Estimates, from a fitted model

For each compound: ML-estimated band gap [eV]; ML-estimated modulus of rigidity [GPa]; ML-estimated melting point [K]; ML-estimated volume per atom [Å³]; ML-estimated heat of formation [eV per atom]
CsCdAuS1.99Te0.01 = 2.9, 11, 1091, 28.3, -0.82
Sn0.8Ge0.2S = 1.3, 20, 950, 23.9, -0.49
KGe0.96Si0.04AuS3 = 2.5, 10, 873, 25.4, -0.67
Eu2MnGe2N6H = 1.9, 63, 1488, 12.78, -0.73
tetragonal Be(LaSe2)2 (I-4) = 2.2, 30, 1690, 24.4, -1.89
Li3VO4F3 = 3.1, 27, 733, 10.56, -2.36
CsPb2Cl2.2Br2.8 = 4.0, 8, 734, 32.0, -1.37
CuSbS6 = 1.7, 14, 656, 23.5, -0.18
AsAg(ZrSe3)2 = 1.2, 21, 1212, 24.0, -0.93
Na2AsS2 = 2.5, 13, 792, 23.1, -0.89
Be0.02Ga0.96Te0.04As0.98 = 1.4, 44, 1390, 22.8, -0.40
sodium potassium titanium oxide Na0.96K0.04Ti2O4 = 0.9, 70, 1826, 10.81, -3.05
V2CuS5Se = 0.52, 28, 1053, 17.67, -0.74
MgGeAs2 = 1.5, 27, 1056, 24.3, -0.34
iron nickel selenide Fe0.86Ni0.14Se = 0.69, 23, 1128, 18.07, -0.38
LiBi3(BrO2)2 = 3.0, 23, 1040, 18.70, -1.42
tetragonal yttrium ytterbium vanadium oxide Y0.34Yb0.66VO4 (I4_1/amd) = 3.6, 54, 2061, 13.13, -3.16
calcium gallium arsenide Ca3Ga3As5 = 0.9, 33, 1433, 23.3, -0.85
Cr2Te2O7 = 2.6, 50, 1419, 12.85, -1.68
neodymium indium iron oxide Nd2InFeO6 = 2.2, 71, 1989, 12.66, -2.80
magnesium calcium germanide Mg1.94Ca0.06Ge = 0.66, 45, 1338, 21.8, -0.37
Mo0.2W0.8S2 = 2.1, 43, 1595, 17.73, -0.91
silver tantalum bromide AgTa6Br13 = 1.4, 12, 994, 26.8, -0.92
gallium molybdenum bismuth oxide GaMoBiO6 = 3.0, 44, 1215, 12.98, -1.85